{"compound": "C9H8MnO6", "space_group": "P21", "system": "H vacancy, in the growth that favours it most", "method": "ML-r²SCAN with HSE06 band edges", "remark": "further charges may be stable", "formation energy with Fermi level in mid gap [eV]": 1.27}
{"compound": "GaGePSr2", "space_group": "P21/m", "system": "V_Ga, in the growth that favours it most", "method": "ML-r²SCAN+rVV10 with HSE06 band edges", "remark": "further charges may be stable", "formation energy with Fermi level in mid gap [eV]": 0.96}
{"compound": "CaMg5S4", "space_group": "R3m", "system": "V_Mg, in the growth that favours it most", "method": "ML-r²SCAN+rVV10 with HSE06 band edges", "remark": "further charges may be stable", "formation energy with Fermi level in mid gap [eV]": 0.49}
{"compound": "AlC2NSi2", "space_group": "P63mc", "system": "Cl_i", "method": "an ML model of the study of a defect (r²SCAN, against HSE06's band edges, with one trapped carrier's self-interaction removed)", "remark": "further charges may be stable", "defect's formation energy in mid-gap, under the growth that favours it [eV]": 8.67}
{"compound": "Bi6Ti3TeO18", "space_group": "P1", "system": "interstitial H, in the growth that favours it most", "method": "ML-r²SCAN with HSE06 band edges", "remark": "further charges may be stable", "formation energy with Fermi level in mid gap [eV]": 0.23}
{"compound": "AsCuGeS", "space_group": "R3m", "system": "Ni_Cu, in the growth that favours it most", "method": "ML-r²SCAN with HSE06 band edges", "remark": "further charges may be stable", "formation energy with Fermi level in mid gap [eV]": 0.78}
{"compound": "Cd4Te3Se", "space_group": "P-3", "system": "Se vacancy, in the growth that favours it most", "method": "ML-r²SCAN+rVV10 with HSE06 band edges", "remark": "further charges may be stable", "formation energy with Fermi level in mid gap [eV]": 1.30}
{"compound": "Al2CaTe4", "space_group": "P4/nbm", "system": "Be_Al, in the growth that favours it most", "method": "ML-r²SCAN+rVV10 with HSE06 band edges", "remark": "further charges may be stable", "formation energy with Fermi level in mid gap [eV]": 0.36}
{"compound": "CuMnNb6O24Th4", "space_group": "P-1", "system": "V_Nb, in the growth that favours it most", "method": "ML-r²SCAN with HSE06 band edges", "remark": "further charges may be stable", "formation energy with Fermi level in mid gap [eV]": 0.27}
{"compound": "Sr3Al2As4", "space_group": "C2/c", "system": "C on As's site", "method": "an ML model of the study of a defect (r²SCAN+rVV10, against HSE06's band edges, with one trapped carrier's self-interaction removed)", "remark": "further charges may be stable", "defect's formation energy in mid-gap, under the growth that favours it [eV]": 1.77}
{"compound": "As4Be2GeSi", "space_group": "P-1", "system": "Al_Si, in the growth that favours it most", "method": "ML-r²SCAN with HSE06 band edges", "remark": "further charges may be stable", "formation energy with Fermi level in mid gap [eV]": -0.05}
{"compound": "SiO2", "space_group": "C2/c", "system": "interstitial H", "method": "an ML model of the study of a defect (r²SCAN, against HSE06's band edges)", "remark": "further charges may be stable", "defect's formation energy in mid-gap, under the growth that favours it [eV]": 1.98}
{"compound": "K4La3NpS8", "space_group": "R-3m", "system": "Np_La, in the growth that favours it most", "method": "ML-r²SCAN+rVV10 with HSE06 band edges", "remark": "further charges may be stable", "formation energy with Fermi level in mid gap [eV]": 0.01}
{"compound": "Pb3Se6Sn2Sr", "space_group": "C2/m", "system": "H_i, in the growth that favours it most", "method": "ML-r²SCAN+rVV10 with HSE06 band edges", "remark": "further charges may be stable", "formation energy with Fermi level in mid gap [eV]": 1.60}
{"compound": "O6RuSrV", "space_group": "P3", "system": "H_i, in the growth that favours it most", "method": "ML-r²SCAN with HSE06 band edges", "remark": "further charges may be stable", "formation energy with Fermi level in mid gap [eV]": -0.07}
{"compound": "scandium vanadate (ScVO4)", "space_group": "I41/amd", "system": "Hf_V", "method": "an ML model of the study of a defect (r²SCAN, against HSE06's band edges, with one trapped carrier's self-interaction removed)", "remark": "further charges may be stable", "defect's formation energy in mid-gap, under the growth that favours it [eV]": 2.66}